Q: What does ML-DFT (r2SCAN) give for Ga₃Zr₆Sn₄Sb₃ in P-62m, hexagonal?
A: The compression modulus is 95 GPa.

Task: estimate the ML-hybrid DFT (HSE06) result for Mo₂RbBr₂O₄F₅ in P-1, triclinic.
Answer: estimated E_g 2.66 eV

Q: What does ML-DFT (r2SCAN) give for CuP3O8 in P-1?
A: The G is 19.8 GPa.

Q: What does ML-r2SCAN+rVV10 give for LiTb2Bi4 in P-6?
A: The G is 24.3 GPa.